Properties predicted by machine learning:

With ML-r2SCAN+rVV10 with HSE06 band edges, we obtain for Cr replacing As in rhombohedral CdAlAsSe [R3m] (in the growth that favours it most) (remark: further charges may be stable) a ΔE_f(q = 0) with the Fermi energy at the VBM of 1.89 eV.
With ML-r2SCAN with HSE06 band edges, we obtain for the Gd vacancy in monoclinic Li2LaGdS2O2 [C2/c] (in the growth that favours it most) (remark: further charges may be stable) a ΔE_f(q = 0) with the Fermi energy at the VBM of 5.16 eV.
Calculations on Sn vacancy in SnO2 [Pbca] (in the growth that favours it most) with ML-r2SCAN with HSE06 band edges (remark: further charges may be stable) yield a ΔE_f(q = 0) with the Fermi energy at the VBM of 8.01 eV.
Calculations on Al on Te's site in ZnAlSbTe [Pmc21] (in the growth that favours it most) with ML-r2SCAN+rVV10 with HSE06 band edges (remark: further charges may be stable) yield a ΔE_f(q = 0) with the Fermi energy at the VBM of 2.72 eV.
With ML-r2SCAN with HSE06 band edges, we obtain for the Zn vacancy in cubic ZnAl2S4 [Fd-3m] (in the growth that favours it most) (remark: further charges may be stable) a ΔE_f(q = 0) with the Fermi energy at the VBM of 2.33 eV.
Calculations on Th on P's site in Ca2CuZn2P3 [P63/mmc] (in the growth that favours it most) with ML-r2SCAN with HSE06 band edges (remark: further charges may be stable) yield a ΔE_f(q = 0) with the Fermi energy at the VBM of 3.97 eV.
Calculations on N replacing O in monoclinic LaV3O9 [P2_1/m] (in the growth that favours it most) with ML-r2SCAN with HSE06 band edges (remark: further charges may be stable) yield a ΔE_f(q = 0) with the Fermi energy at the VBM of 4.34 eV.
Calculations on Ho on Na's site in Na2Se [Fm-3m] (in the growth that favours it most) with ML-r2SCAN+rVV10 with HSE06 band edges (remark: further charges may be stable) yield a ΔE_f(q = 0) with the Fermi energy at the VBM of 2.15 eV.